Machine-learning estimates, not calculations

orthorhombic BaPdS₂(110) with a trigonal PtSe₂(0001) overlayer was studied in ML-estimated r2SCAN+rVV10 (remark: this method failed a lab check: work of separation), where its ideal work of separation equals 0.4 J/m2.
cubic Xe(111) with a hexagonal La(0001) overlayer was studied in ML-estimated r2SCAN+rVV10 (remark: this method failed a lab check: work of separation), where its ideal work of separation equals 0.1 J/m2.
Within ML-estimated r2SCAN+rVV10, trigonal Ta₂C(0001) with a cubic SrHg(100) overlayer is found to have an ideal work of separation of 2.5 J/m2.
Pb(001) on a C-terminated antiperovskite-type Ti₃AlC(111) substrate was studied in ML-estimated r2SCAN+rVV10 (remark: this method has passed no lab check, and failed one on pairs that react), where its ideal work of separation equals 1.7 J/m2.